Surrogate-model predictions

## YRh2 (110)/Lu2O3 (110)
surrogate r2SCAN+rVV10 results
remark: this method failed a lab check: work of separation
work of separation per unit area: 1.89 J/m^2

## Ca (111)/Nb (100)
surrogate r2SCAN+rVV10 results
work of separation per unit area: 1.88 J/m^2

## ZrN (100)/SrNbO3 (100)
surrogate r2SCAN+rVV10 results
work of separation per unit area: 1.94 J/m^2

## IrSi (011)/NbIr (101)
surrogate r2SCAN+rVV10 results
work of separation per unit area: 3.9 J/m^2

## CuMnAs (001)/SnSb2Te4 (0001)
surrogate r2SCAN+rVV10 results
remark: this method failed a lab check: work of separation
work of separation per unit area: 1.3 J/m^2

## P63/mmc La(0001) on P-1 HfZrO4(101) [baddeleyite (-101)]
surrogate r2SCAN+rVV10 results
remark: this method failed a lab check: work of separation
work of separation per unit area: 1.77 J/m^2

## VP (10-10)/Sr3Ti2O7 (001)
surrogate r2SCAN+rVV10 results
remark: this method failed a lab check: work of separation
work of separation per unit area: 0.45 J/m^2

## Fd-3m YRh2(100) on Fm-3m RbF(100)
surrogate r2SCAN+rVV10 results
remark: this method failed a lab check: work of separation
work of separation per unit area: 0.8 J/m^2